Machine-learning estimates, not calculations

## monoclinic HfO2 (space group P21/c), Li_Hf-Hf_i complex
ML-HSE06 results
energy lowering upon pairing, Li_Hf(-3) + Hf_i(+3) → Li_Hf–Hf_i(0): 3.8 eV

## fluorite CeO2, As on Ce's site next to Zr on Ce's site
ML-predicted HSE06 results
remark: shallow levels aren't counted
ε(+1/-1) − E_V: 2.63 eV

## bixbyite Sc2O3, F_i defect with Hf occupying one Sc site as its nearest neighbour
ML-predicted HSE06 results
remark: shallow levels aren't counted
thermodynamic charge transition level (-1/-2) from the valence band: 5.42 eV

## In2O3 (space group Ia-3), vacancy-mediated Na diffusion, bixbyite, on In's site, paired with a vacancy of In, charge -5
ML-estimated r2SCAN results
kinetic barrier to long-range diffusion: 1.95 eV

## zinc-blende InP (space group F-43m), Ca_In-P_In pair
surrogate HSE06 results
binding energy (positive if they attract) (between neutral defects): 1.59 eV

## wurtzite AlN (space group P63mc), Mn-on-Al substitution and Ca substituting for Al on neighbouring sites
ML-estimated HSE06 results
binding energy for all-neutral constituents: 1.13 eV

## ZrO2 (space group P21/c), nitrogen migration by the interstitial mechanism, monoclinic, charge +5
ML-estimated r2SCAN results
activation energy for migration: 1.56 eV

## InGaZnO4 (space group P2/m), one La atom in place of a host Ga atom as a nearest neighbour of the Zr-on-Ga substitution, an ordered alloy
ML-HSE06 results
binding energy for La_Ga(0) + Zr_Ga(+1) → La_Ga–Zr_Ga(+1): 0.19 eV

## α-quartz SiO2, lithium on the silicon site next to magnesium on the silicon site
ML-HSE06 results
remark: shallow levels aren't counted
ε(-1/-2) − E_V: 3.78 eV

## ZnTe (space group F-43m), molybdenum migration by the interstitial mechanism, zinc-blende, charge +3
ML-predicted r2SCAN results
hopping barrier for long-range diffusion: 1.38 eV

## hafnon (HfSiO4), Sc_Hf-Zr_Hf pair
ML-predicted HSE06 results
remark: shallow levels aren't counted
transition level above valence band (-1/-2): 6.43 eV

## zinc-blende GaP, Re_Ga-Se_P pair
ML-estimated HSE06 results
reaction energy gain for Re_Ga(+1) + Se_P(+1) → Re_Ga–Se_P(+2): -0.25 eV

## 2H-MoS2 (space group P63/mmc), Cu on Mo's site next to W on Mo's site
estimated HSE06 results
binding energy, neutral complex from neutral partners: -0.07 eV

## α-Al2O3, single N interstitial as a nearest neighbour of the C_Al substitutional defect
estimated HSE06 results
complex binding energy for total charge 0: 3.39 eV

## h-BN, Sc on B's site next to interstitial O
surrogate HSE06 results
energy lowering upon pairing, Sc_B(0) + O_i(+1) → Sc_B–O_i(+1): 1.71 eV

## wurtzite GaN (space group P63mc), Ca-on-Ga substitution and Ba on the Ga sublattice on neighbouring sites
estimated HSE06 results
E_B (neutral): 0.88 eV

## rhombohedral LaAlO3, nearest-neighbor pair of Y at an Al site and Mn substituting for Al
surrogate HSE06 results
binding energy (positive if they attract) (Mn_Al(+2) + Y_Al(+1) → Mn_Al–Y_Al(+3)): 0.06 eV

## HfZrO4 (space group Pc), As occupying one Hf site as a nearest neighbour of the Sc-on-Zr substitution, an ordered alloy
surrogate HSE06 results
charge-conserving binding energy for As_Hf(+1) + Sc_Zr(-1) → As_Hf–Sc_Zr(0): 0.33 eV

## Si, +1 state of La on the Si site paired with a Si vacancy, diamond-cubic
ML-predicted r2SCAN results
long-range migration barrier: 2.72 eV

## cubic GaAs, Ta substituting for Ga as a nearest neighbour of Se occupying one As site
ML-predicted HSE06 results
energy gain upon Se_As(+1) + Ta_Ga(+2) → Se_As–Ta_Ga(+3): -0.83 eV

## InGaAs2 (space group P-4m2), diffusing Pd interstitials carrying total charge +2, ordered zinc-blende
estimated r2SCAN results
hopping barrier for long-range diffusion: 0.49 eV

## 2H-WSe2, Hf_W-O_Se complex
surrogate HSE06 results
charge-neutral pair binding energy: 0.6 eV

## bulk 2H-WS2, 1NN complex of Fe substituting for W with Ti at a site normally held by W
ML-estimated HSE06 results
remark: shallow levels aren't counted
thermodynamic charge transition level (-1/-2) from the valence band: 0.79 eV

## 4H-SiC, nearest-neighbour pair of the Sc_Si substitutional defect and a single In atom replacing Si
ML-estimated HSE06 results
binding energy when E_F lies at the conduction band's bottom: -0.51 eV

## germanium, 1NN complex of the Li interstitial with a single Li interstitial
surrogate HSE06 results
remark: shallow levels aren't counted
energy of the +2/0 transition above the valence band top: 0.63 eV

## periclase (MgO), complex of Al at a site normally held by Mg and a single C interstitial at nearest-neighbour separation
surrogate HSE06 results
remark: shallow levels aren't counted
+3/+2 charge-state transition energy above the VBM: 2.05 eV

## SiGe, ordered as zinc blende (the real alloy is random), Nb_int^+2
estimated r2SCAN results
activation energy for migration: 2.12 eV

## β-Ga2O3 (space group C2/m), Si on Ga's site next to interstitial Be
ML-HSE06 results
Fermi-level-dependent binding energy at the conduction band's bottom: 0.06 eV

## rutile TiO2, Na on Ti's site next to interstitial Li
surrogate HSE06 results
charge-neutral pair binding energy: 3.43 eV

## Ta (space group Im-3m), Y_Ta + V_Ta complex, bcc
surrogate r2SCAN results
activation energy for migration: 1.09 eV

## cubic Y2O3 (space group Ia-3), B on Y's site next to K on Y's site
ML-HSE06 results
remark: shallow levels aren't counted
0/-1 level relative to the VBM: 1.58 eV

## TiC, Ta(C) diffusing via V(C), rock-salt
estimated r2SCAN results
migration barrier: 5.2 eV